Surrogate-model predictions

| formula | space group | system | method | remark | result |
|---|---|---|---|---|---|
| theta-Al2O3 | - | silicon–arsenic defect pair (Si_{Al}–As_{Al}) | estimated HSE06 | shallow levels aren't counted | charge-state transition level (3+/2+) referenced to the VBM 2.57 eV |
| wurtzite GaN | P63mc | As on Ga's site next to Ge on Ga's site | ML-HSE06 | shallow levels aren't counted | charge-state transition level (3+/1+) referenced to the VBM 1.97 eV |
| monoclinic HfO2 | - | silicon–scandium defect pair (Si_{Hf}–Sc_{Hf}) | surrogate HSE06 | shallow levels aren't counted | charge-state transition level (1−/2−) referenced to the VBM 4.89 eV |